These calculated values have been blurred a little, so none is exact

We ran approximate HSE06 on Ca on the Al sublattice adjacent to Ca substituting for Al in wurtzite AlN [P63mc] and found that its pair binding energy at total charge +2 is -0.15 eV.
When the nearest-neighbour configuration of a single N atom replacing O and the Ga monovacancy in InGaZnO4 [P2/m] (an ordered alloy) is calculated with approximate HSE06 (remark: the host may rearrange around N_O–v_Ga(+4); N_O–v_Ga(+4) may not be converged; N_O(+5) may not be converged; the host may rearrange around v_Ga(0); v_Ga can rearrange into a lower defect), the binding energy (positive if they attract) (Fermi level at the valence band's top) is 5.41 eV.
When the 1NN complex of a single C atom replacing O with W substituting for Hf in monoclinic HfO2 is calculated with approximate HSE06 (remark: C_O–W_Hf can rearrange into a lower defect), the energy lowering upon pairing, C_O(-1) + W_Hf(+1) → C_O–W_Hf(0) is 3.46 eV.
When the nearest-neighbour pair of the C_Al substitutional defect and one C atom in place of a host O atom in α-Al2O3 is calculated with approximate HSE06 (remark: C_Al–C_O(+5) may not be converged; the host may rearrange around C_Al–C_O(+5); C_O(+4) may not be converged; a level of C_Al–C_O may be missing), the complex binding energy, C_Al(+1) + C_O(+4) → C_Al–C_O(+5) is 3.19 eV.
We ran approximate HSE06 on S occupying one O site directly beside Be on the Ga sublattice in β-Ga2O3 and found that its binding energy (positive if they attract) (between neutral defects) is 0.99 eV.
We ran approximate HSE06 on a vacant carbon site beside a vacancy on the carbon site in 4H-SiC and found that its thermodynamic charge transition level (-1/-2) from the valence band is 2.46 eV.
We ran approximate HSE06 on the Mg_In-N_P complex in zinc-blende InP and found that its energy lowering upon pairing, Mg_In(-1) + N_P(0) → Mg_In–N_P(-1) is 0.56 eV.
We ran approximate r2SCAN on Hf(i) in the +2 charge state in germanium (unpaired electrons: 2) and found that its migration energy (in all three dimensions) is 1.59 eV.
When the Ge_Si-Zn_Si complex in diamond cubic Si [Fd-3m] is calculated with approximate HSE06, the neutral-state association energy is -0.01 eV.
When the La_Zr-Y_Zr complex in Hf0.5Zr0.5O2 in hafnia's polar orthorhombic form, with Hf and Zr in alternate (001) planes is calculated with approximate HSE06 (remark: the host may rearrange around La_Zr–Y_Zr(+1)), the ε(+1/0) − E_V is 0.76 eV.
We ran approximate HSE06 on the nearest-neighbour pair of the C_O substitutional defect and Hf occupying one In site in bixbyite In2O3 (remark: C_O–Hf_In(+2) has rearranged away from the named sites) and found that its transition level above valence band (+2/0) is 2.87 eV.
We ran approximate r2SCAN on the interstitial Sb atom in the +3 charge state in YF3 (orthorhombic) and found that its rate-limiting migration barrier (along [0 1 0]) is 0.73 eV.
We ran approximate HSE06 on a complex of magnesium replacing a zinc atom and a zinc interstitial in wurtzite ZnO (remark: Mg_Zn–Zn_i(+2) has rearranged away from the named sites) and found that its binding energy, neutral complex from neutral partners is 0.41 eV.
We ran approximate r2SCAN on migration of interstitial Ni in CaF2 [Fm-3m] (fluorite-type, charge +2, unpaired electrons: 2) and found that its migration energy (in all three dimensions) is 2.07 eV.
When silver migration by the interstitial mechanism in WS2 [P63/mmc] (bulk 2H, charge +1) is calculated with approximate HSE06, the migration barrier (within the (0 0 1) plane) is 0.78 eV.
We ran approximate r2SCAN on the +3 state of In interstitial in zinc-blende ZnTe (remark: In r2SCAN a form with the displaced host atom further from the guest, or the host further rearranged, lies up to 0.9 eV below the lowest compact form) and found that its rate-limiting migration barrier (in all three dimensions) is 0.68 eV.
When silicon migration by the interstitial mechanism in SnO [P4/nmm] (tetragonal, charge 0) is calculated with approximate r2SCAN (remark: In r2SCAN a form with the displaced host atom further from the guest, or the host further rearranged, lies up to 0.2 eV below the lowest compact form; In r2SCAN, at the lowest form, the triplet lies only +0.07 eV from the closed shell before it relaxes, and no path was calculated in it), the migration barrier (within the (0 0 1) plane) is 1.36 eV.
We ran approximate HSE06 on a nearest-neighbor pair of a Si atom occupying a N site and P replacing a Si atom in beta-Si3N4 (remark: some electrons of P_Si–Si_N(-3) may be the host's own; some electrons of P_Si–Si_N(-4) may be the host's own; P_Si–Si_N(-4) may not be converged; P_Si–Si_N can rearrange into a lower defect; the host may rearrange around P_Si–Si_N(-4)) and found that its position of the -3/-4 level above the VBM is 5.23 eV.
When the +1 state of the interstitial In atom in zinc-blende AlAs is calculated with approximate HSE06, the long-range migration barrier (in all three dimensions) is 0.81 eV.
When Sn occupying one Ga site with substitutional P on the N site as its nearest neighbour in wurtzite GaN is calculated with approximate HSE06, the equilibrium binding energy at mid-gap is 0.18 eV.
We ran approximate HSE06 on Si on C's site next to a vacancy of C in diamond and found that its binding energy of the complex formed via Si_C(0) + v_C(-2) → Si_C–v_C(-2) is 8.63 eV.
When Cu atom at an interstitial site with charge +2 in rhombohedral LiTaO3 (unpaired electrons: 1) is calculated with approximate r2SCAN, the migration enthalpy (within the (0 0 1) plane) is 0.84 eV.
When interstitially diffusing Mo carrying total charge +5 in rutile GeO2 (unpaired electrons: 1) is calculated with approximate HSE06 (remark: r2SCAN's barrier changed by +0.49 eV from the smaller supercell to the larger, so it may not be converged in the cell's size), the energy barrier for diffusion (excluding formation) (along [0 1 0]) is 2.19 eV.
When Mg on Zr's site next to Si on Zr's site in monoclinic ZrO2 is calculated with approximate HSE06 (remark: the host may rearrange around Mg_Zr–Si_Zr(0)), the binding energy, neutral complex from neutral partners is 0.85 eV.